Estimates for ideal, clean interfaces

We ran ML-estimated r2SCAN+rVV10 on CaCu5-type ThIr5(11-21)/tetragonal TiAl(101) and found that its work of separation is 4.99 J/m².
We ran ML-estimated r2SCAN+rVV10 on spinel Co3O4(100)/tetragonal AgGaS2(101) and found that its work of separation is 1.76 J/m².
When monoclinic As2Se3(010)/cubic Li2Se(110) is calculated with ML-estimated r2SCAN+rVV10, the work of separation is 0.39 J/m².
When perovskite CaSnO3(100)/rhombohedral LaAlO3(11-20) is calculated with ML-estimated r2SCAN+rVV10, the work of separation is 3.72 J/m².
When Fd-3m YNi2(111) on R-3m SnSb2Te4(0001) is calculated with ML-estimated r2SCAN+rVV10 (remark: this method failed a lab check: work of separation), the work of separation is 1.98 J/m².
When hexagonal Co(10-10)/orthorhombic InBr(010) is calculated with ML-estimated r2SCAN+rVV10 (remark: this method failed a lab check: work of separation), the work of separation is 1.05 J/m².
We ran ML-estimated r2SCAN+rVV10 on orthorhombic Pd3S(001)/tetragonal TiAlN2(001) [rock salt (100)] and found that its work of separation is 2.24 J/m².
We ran ML-estimated r2SCAN+rVV10 on orthorhombic Sc2Se3(001)/tetragonal AlInP2(112) [zincblende (110)] and found that its work of separation is 1.17 J/m².
We ran ML-estimated r2SCAN+rVV10 on CsCl-type HoHg(110)/rhombohedral NdAlO3(10-14) (remark: this method failed a lab check: work of separation) and found that its work of separation is 1.98 J/m².
When Pm-3m CsPbCl3(100) on F-43m GaP(110) is calculated with ML-estimated r2SCAN+rVV10, the work of separation is 0.49 J/m².
We ran ML-estimated r2SCAN+rVV10 on cubic YZn(100)/tetragonal Ta3B2(111) and found that its work of separation is 3.55 J/m².
We ran ML-estimated r2SCAN+rVV10 on orthorhombic YSi(111)/B2 HoRh(110) and found that its work of separation is 2.55 J/m².
We ran ML-estimated r2SCAN+rVV10 on perovskite YScO3(100)/orthorhombic LaFeO3(100) and found that its work of separation is 3.06 J/m².
We ran ML-estimated r2SCAN+rVV10 on fergusonite GdNbO4(110)/orthorhombic KO(110) and found that its work of separation is 1.34 J/m².
When a Sn(100)/spinel-structured MgAl2O4(001) stack is calculated with ML-estimated r2SCAN+rVV10 (remark: this method failed a lab check: a work of adhesion's change between two substrates), the work of separation is 0.46 J/m².
We ran ML-estimated r2SCAN+rVV10 on cubic PtSn2(110)/trirutile MgSb2O6(001) (remark: this method failed a lab check: work of separation) and found that its work of separation is 1.42 J/m².
When cubic Li3Sb(110)/monoclinic NdCuS2(001) is calculated with ML-estimated r2SCAN+rVV10, the work of separation is 0.79 J/m².
We ran ML-estimated r2SCAN+rVV10 on C15 LuIr2(111)/antifluorite Ir2P(111) and found that its work of separation is 3.86 J/m².
We ran ML-estimated r2SCAN+rVV10 on Fm-3m Al(100) on Pmn21 AgCu2PS4(010) (remark: this method failed a lab check: work of separation) and found that its work of separation is 0.77 J/m².
When hexagonal TaS2(0001)/rhombohedral RbDyO2(10-11) is calculated with ML-estimated r2SCAN+rVV10 (remark: this method failed a lab check: work of separation), the work of separation is 0.47 J/m².
We ran ML-estimated r2SCAN+rVV10 on cubic Nb3Pt(110)/pyrochlore Bi2Ru2O7(110) and found that its work of separation is 4.98 J/m².
We ran ML-estimated r2SCAN+rVV10 on orthorhombic ScAlO3(110)/rhombohedral ZnTiO3(0001) and found that its work of separation is 1.77 J/m².
When a Pt(111)/TaN(110) (rock salt type) stack is calculated with ML-estimated r2SCAN+rVV10 (remark: this method has passed no lab check, and failed one on pairs that react), the work of separation is 4.7 J/m².
We ran ML-estimated r2SCAN+rVV10 on cubic CdSe(100)/tetragonal Ba2PbO4(001) and found that its work of separation is 0.81 J/m².